{"compound": "tetragonal strontium molybdate (001)/cubic strontium fluoride (111) interface, fit 2", "method": "ML-r2SCAN+rVV10 with HSE06 band edges", "ΔEv (film relative to the substrate) [eV]": 1.61}
{"compound": "film of body-centered tetragonal indium(101) on cubic beryllium selenide (110)", "method": "ML-r2SCAN+rVV10", "remark": "this method failed a lab check", "ideal work of separation [J/m^2]": 0.32}
{"compound": "Sr(001) on Al2SiO5(101) (andalusite structure)", "method": "ML-r2SCAN+rVV10", "remark": "this method failed a lab check", "ideal work of separation [J/m^2]": 1.07}
{"compound": "Hf3Zn9In2Ni3Mo", "space_group": "R-3m", "method": "ML-r2SCAN", "electron-phonon resistivity at 300 K [uOhm cm]": 51}
{"compound": "junction between GaAs0.625Sb0.375 and In0.625Al0.375As0.5625P0.4375, (001) orientation, at the in-plane lattice constant of GaAs", "method": "ML-HSE06 + SOC", "remark": "this method failed a lab check", "ΔEc (second layer relative to the first layer) [eV]": 0.02}
{"compound": "P63/mmc Ti2AlN(0001) on R-3c GaF3(01-12)", "method": "ML-r2SCAN+rVV10 with HSE06 band edges", "remark": "this method failed a lab check", "Ec − EF at the interface [eV]": 1.02}
{"compound": "Ac2MgHfSe6", "space_group": "P21/c", "system": "neutral Se vacancy (VSe), selenium-rich environment", "method": "ML-r2SCAN+rVV10", "formation energy [eV]": 4.25}
{"compound": "amorphous Al31Si38Se31", "method": "ML-r2SCAN with HSE06's shift", "remark": "a learned potential made the glass; this method failed a lab check", "predicted band gap energy by the Tauc method [eV]": 1.94}
{"compound": "Sr2CuHgGeBi", "space_group": "P3m1", "method": "ML-r2SCAN+rVV10", "predicted energy gap [eV]": 0.00}
{"compound": "junction between β-In0.25Ga1.75O3 and β-Al0.25In0.5Ga1.25O3, (001) orientation, at the in-plane lattice constant of β-AlIn0.25Ga0.75O3", "method": "an ML model of a dielectric-dependent hybrid + SOC", "remark": "this method failed a lab check", "ΔEv (first layer relative to the second layer) [eV]": -0.20}
{"compound": "amorphous Al66Si34 oxynitride with 13% N", "method": "ML-HSE06", "remark": "a learned potential made the glass", "predicted Eg (with band tails) [eV]": 4.62}
{"compound": "Be2Zn5P10", "space_group": "Pmmn", "system": "Mg dopant on a P site (MgP)", "method": "ML-DD-RSH-CAM", "remark": "further charges may be stable", "trap level Et − Ev (+1/0) [eV]": 0.77}
{"compound": "amorphous Sn40In34Al26 oxide", "method": "ML-r2SCAN+rVV10", "remark": "a learned potential made the glass", "elastic modulus (E) [GPa]": 127}
{"compound": "BaZnH4", "space_group": "I41/amd", "method": "ML-r2SCAN", "predicted energy gap [eV]": 3.22}
{"compound": "Nb2ReCu", "space_group": "Fm-3m", "method": "ML-r2SCAN", "bulk modulus [GPa]": 223}
{"compound": "Sr2VSn6RhO9", "space_group": "Pmm2", "system": "temp. 300 K", "method": "ML-r2SCAN", "isotopically pure lattice thermal conductivity [W m-1 K-1]": 2.25}
{"compound": "1L hafnium disulfide/copper(110)", "method": "ML-r2SCAN+rVV10", "unrelaxed work of separation W_sep [J/m^2]": 1.13}
{"compound": "bcc molybdenum", "system": "Ga as a dilute alloying solute", "method": "ML-r2SCAN", "solution energy referenced to the solute's elemental chemical potential [eV]": -0.22}
{"compound": "Ca8Pt2In", "space_group": "C2/m", "system": "(40-1) surface", "method": "ML-r2SCAN", "H adsorption energy (r2SCAN) [eV]": -0.79}
{"compound": "I213 Hg3S2Cl2(100) on Pmc21 AlGaN2(100) [wurtzite (11-20)]", "method": "ML-r2SCAN+rVV10 with HSE06 band edges", "ΔEv (film relative to the substrate) [eV]": -0.49}
{"compound": "Be3MgCl8", "space_group": "I4/mmm", "method": "ML-r2SCAN+rVV10", "conduction-band effective mass [m0]": 0.59}
{"compound": "strontium hypophosphite", "space_group": "C2/c", "system": "(100) facet", "method": "ML-r2SCAN+rVV10", "ionisation energy [eV]": 6.35}
{"compound": "Ra6CuS5", "space_group": "P-3m1", "system": "(01-14) facet", "method": "ML-r2SCAN+rVV10", "surface energy [J/m^2]": 0.44}
{"compound": "amorphous Si0.41La0.3Ta0.29O1.237N0.505", "method": "ML-HSE06", "remark": "a learned potential made the glass", "predicted Eg (with band tails) [eV]": 3.87}